Estimates for ideal, clean interfaces

* Cr3C2(001)/Er(10-10) interface: surrogate r2SCAN+rVV10 work of separation per unit area 3.65 J/m²
* CuGaS2(110)/AlSb(110) interface: surrogate r2SCAN+rVV10 work of separation per unit area 0.6 J/m²
* P-6m2 MoP(10-10) on R-3m BaSiF6(11-20): surrogate r2SCAN+rVV10 (remark: this method failed a lab check: work of separation) work of separation per unit area 0.26 J/m²
* Fm-3m Co(100) on I41/amd Mo2N(001): surrogate r2SCAN+rVV10 work of separation per unit area 3.52 J/m²
* PtO2(010)/CaTiO3(100) interface: surrogate r2SCAN+rVV10 work of separation per unit area 1.9 J/m²
* Be(10-10)/ZnO(10-10) interface: surrogate r2SCAN+rVV10 (remark: this method failed a lab check: work of separation) work of separation per unit area 2.13 J/m²
* Er2O2Se(0001)/MgV2O6(001) interface: surrogate r2SCAN+rVV10 work of separation per unit area 1.04 J/m²
* Pd2Ge(10-10)/NbAs2(20-1) interface: surrogate r2SCAN+rVV10 work of separation per unit area 2.37 J/m²
* TiIr3(111)/ZrRu(111) interface: surrogate r2SCAN+rVV10 work of separation per unit area 4.58 J/m²
* ZnSiAs2(110)/ScAuSn(110) interface: surrogate r2SCAN+rVV10 work of separation per unit area 1.54 J/m²
* Y2C(0001)/ZrC(100) interface: surrogate r2SCAN+rVV10 work of separation per unit area 2.21 J/m²
* R-3m SrSn2As2(0001) on P21/c CaTiSiO5(100): surrogate r2SCAN+rVV10 (remark: this method failed a lab check: work of separation) work of separation per unit area 0.39 J/m²
* Hf5Ge3(0001)/Yb(111) interface: surrogate r2SCAN+rVV10 work of separation per unit area 2.19 J/m²
* Pm-3m LuMg(111) on P-31c Ti3O(0001): surrogate r2SCAN+rVV10 work of separation per unit area 3.14 J/m²
* Pt2B(10-10)/CaPtF6(01-12) interface: surrogate r2SCAN+rVV10 (remark: this method failed a lab check: work of separation) work of separation per unit area 0.86 J/m²
* NbTe2(20-1)/cubic TaN(100) interface: surrogate r2SCAN+rVV10 work of separation per unit area 1.39 J/m²
* I4/m Nb5Te4(100) on I-42d ZnGeP2(100): surrogate r2SCAN+rVV10 (remark: this method failed a lab check: work of separation) work of separation per unit area 0.84 J/m²
* NbSe3(001)/Ta3B2(100) interface: surrogate r2SCAN+rVV10 work of separation per unit area 2.89 J/m²
* TiS2(0001)/Y2GeO5(20-1) interface: surrogate r2SCAN+rVV10 work of separation per unit area 0.39 J/m²
* Nb4AlC3(0001)/NbGa3(001) interface: surrogate r2SCAN+rVV10 work of separation per unit area 4.34 J/m²
* NiAl(110)/Nb5B6(010) interface: surrogate r2SCAN+rVV10 work of separation per unit area 3.89 J/m²
* CaS(100)/MgSe2(100) interface: surrogate r2SCAN+rVV10 work of separation per unit area 0.38 J/m²
* Al(111)/TiRe(100) interface: surrogate r2SCAN+rVV10 work of separation per unit area 5.11 J/m²
* Pm-3m HfIr3(110) on Pnnm CaBr2(010): surrogate r2SCAN+rVV10 (remark: this method failed a lab check: work of separation) work of separation per unit area 0.84 J/m²
* Pt2Ge(10-10)/BaTe2(112) interface: surrogate r2SCAN+rVV10 (remark: this method failed a lab check: work of separation) work of separation per unit area 1.44 J/m²
* NiSb(10-11)/LuMg(110) interface: surrogate r2SCAN+rVV10 work of separation per unit area 3.03 J/m²
* P42/mnm IrO2(110) on P3121 BeF2(01-11): surrogate r2SCAN+rVV10 (remark: this method failed a lab check: work of separation) work of separation per unit area 1.3 J/m²
* Sr(001) on top of ZrSiO4(101): surrogate r2SCAN+rVV10 (remark: this method failed a lab check: a work of adhesion's change between two substrates) interface separation energy 1.39 J/m²
* Mo3Te4(10-11)/YZn(110) interface: surrogate r2SCAN+rVV10 work of separation per unit area 1.9 J/m²
* La2Hf2O7(110)/LaP(100) interface: surrogate r2SCAN+rVV10 work of separation per unit area 0.63 J/m²
* V3Sb(110)/As2Se3(010) interface: surrogate r2SCAN+rVV10 (remark: this method failed a lab check: work of separation) work of separation per unit area 3.95 J/m²
* Ti2C(111)/Pt2B(10-10) interface: surrogate r2SCAN+rVV10 work of separation per unit area 5.71 J/m²